Compound, Space group, Theory, Predicted E_g [eV]
CaZn2Sb2, Pnna, ML-r²SCAN+rVV10, 0.16
Na2PaBr6, P-31c, ML-r²SCAN+rVV10, 1.20
Ni4Bi2O3, I4/mmm, ML-r²SCAN+rVV10, 0.00
BaTiRuP2, I-4m2, ML-r²SCAN, 0.00